Estimates, from a fitted model

Columns: ML-estimated static dielectric constant; ML-estimated Debye temperature θ_D [kelvins]; ML-estimated highest phonon frequency [wavenumbers]; ML-estimated high-frequency dielectric constant; ML-estimated fundamental gap [eV]
PdPtP2O7: 5.7 288 1100 3.6 2.23
BaLa2Ta2O9: 42 368 850 4.3 4.14
CoCs2Te2 (Ibam): 7.8 113 230 4.4 1.92
La0.67Bi1.33O3: 43 270 640 5.4 2.84
BaZr0.18Ti0.82O3: 160 424 690 5.2 3.28
B2TiP2O8: 7.9 497 1400 2.9 3.25
Ca2Se7Si2Zn: 11 243 480 5.7 2.95
Bi2BrPrS4: 43 210 290 9 1.34
K2Te5: 18 144 170 11 0.96
Ge2NiO7Sr2 (P-421m): 9 397 870 3.0 3.99
GdGe2K3Te7: 11 143 260 6.9 1.15
Mg3Se8Ta2: 21 222 310 9 1.14
indium trichloride: 6.4 166 310 3.2 5.10
Ge3O9SiSr: 9 482 1000 2.9 5.43
Na0.8Rb0.2I: 6.4 144 130 2.9 5.44
Cr1.7Ga0.3O3: 12 666 700 5.2 3.21
BaCuO5Pr2: 21 372 640 4.7 2.04
GdScSe3: 22 246 250 9 1.24
DyTiVO6: 18 453 920 4.6 2.87
H2Ni4O3: 11 439 1400 5.8 1.75
O4Se2W: 13 215 870 4.9 2.31
Fe3I3Mn2O13: 12 313 790 4.6 2.13
PbRu0.06Hf0.94O3: 110 348 760 5.6 2.88
AgTa0.2Nb0.8O3: 210 370 820 6.1 2.78
PbZr0.05Ti0.95O3: 120 314 760 5.8 3.68
AlMgO4Sm: 15 619 760 3.6 5.98
Ca2DyNbO6: 28 492 770 4.2 3.93
DyO6TaZr: 25 460 850 4.5 4.44
NdO3Pr: 26 377 540 4.4 4.58
GeCl2: 17 184 310 4.4 4.09
O9Si3SrZr: 8 558 1100 2.8 6.59
Mg0.2Ni0.8O (Fm-3m): 11 640 500 4.7 3.94